Crystal, Space group, Method, Average elastic wave velocity vm [km/s]
La5Ag2Sn, I4/mcm, ML-r2SCAN, 1.54
PtP2Se6, C2, ML-r²SCAN+rVV10, 1.92
AuRe3Si8, P4/mmm, ML-r2SCAN, 4.33
Mg3NiO4, Pmn21, ML-r2SCAN, 4.34
CaPdF4, I4/mcm, ML-r2SCAN, 3.07
La3Bi2Sb, Immm, ML-r²SCAN+rVV10, 2.29
Sc3Cu2, P4/mmm, ML-r2SCAN, 3.35
Ra2Ba3Ta4O15, P-3m1, ML-r2SCAN, 3.13